crystal	space group	case	method	remark	result
amorphous Fe65Si22Ga13 oxide	-	-	ML-r2SCAN+rVV10	a learned potential made the glass	formation energy -2.31 eV/atom
Re2BC	P-6m2	-	ML-r2SCAN	-	energy of formation -0.13 eV/atom
BaYAgSe3	Cmcm, #63	aluminum incorporated on the yttrium sublattice (Al(Y))	ML-DD-RSH-CAM	further charges may be stable	transition level above valence band (0/-1) 2.17 eV
Sc9In3Sn6Po5Pb2	Pm-3m	-	ML-r2SCAN	-	plasma frequency 3.28 eV
Zr	P6/mmm	dilute Cu solute	ML-r2SCAN	-	heat of solution from its element 0.56 eV
amorphous Al70Co15Si8Mg7 oxide	-	-	ML-r2SCAN with HSE06's shift	a learned potential made the glass; this method failed a lab check	estimated Tauc gap 4.47 eV
Sr2Pd4B3	Pmma, #51	(103) surface plane	ML-r2SCAN	-	work function 3.19 eV
RuSi15C16	Cm, #8	(010) surface plane	ML-r2SCAN	-	surface energy 2.64 J/m2
MgPdF6	R-3, #148	Mg–Pd antisite pair, charge: 0	ML-r2SCAN	-	energy to exchange two nearby atoms 2.70 eV
Hf2Ta2AlC3	P6_3/mmc, #194	-	ML-r2SCAN	-	energy of formation -0.84 eV/atom
SnSeS	P-3m1, #164	-	ML-HSE06+D3	-	estimated band gap 1.40 eV
Si2ON2	Cmc21	interstitial Cd	an ML model of the study of a defect (r2SCAN, against HSE06's band edges)	further charges may be stable	defect's formation energy in mid-gap, under the growth that favours it 3.38 eV
Sr0.5Pb0.5HfO3/BaTiO3 on SrZr0.5Sn0.5O3(001)	-	-	an ML model of a dielectric-dependent hybrid with spin–orbit coupling	this method failed a lab check	hole barrier from the first layer into the second 0.42 eV
hexagonal Si3N4(10-10)/CaO2(001) stack	-	-	ML-r2SCAN+rVV10 with HSE06 band edges	-	valence offset (film less substrate) 0.86 eV
GdSi contact on ZnTe(110)	-	-	ML-r2SCAN with HSE06 band edges	this method failed a lab check; 4f levels left out	electron barrier 0.83 eV
KZnBi	P-6m2, #187	(10-10) surface plane	ML-RPBE	-	surface energy 0.23 J/m2
film of tetragonal YSi2(001) on FeSe2(101)	-	-	ML-r2SCAN+rVV10	this method failed a lab check	work of separation 1.34 J/m²
MgAl6As4Se4	P-42m	(001) surface	ML-r2SCAN+rVV10	-	ionization energy 4.86 eV
amorphous S51Sb49	-	-	ML-r2SCAN+rVV10	a learned potential made the glass	Young's modulus 21.2 GPa
amorphous Hf52La29Zr15Y4 oxide	-	-	ML-r2SCAN+rVV10	a learned potential made the glass	density 7.68 g/cm³
amorphous S51Ge23Te15Si11	-	-	ML-r2SCAN+D3	a learned potential made the glass	formation energy -0.32 eV/atom
NaNbO3/K0.5Na0.5NbO3 on SrHf0.75Ti0.25O3(001)	-	-	an ML model of a dielectric-dependent hybrid with spin–orbit coupling	this method failed a lab check	hole barrier from the first layer into the second -0.01 eV
Ca5Si3 contact on AlGaN2(000-1)	-	-	ML-r2SCAN	-	interface energy 0.92 J/m²
amorphous Te50Ge32Sb18	-	-	ML-r2SCAN+rVV10	a learned potential made the glass	Young's modulus 26.2 GPa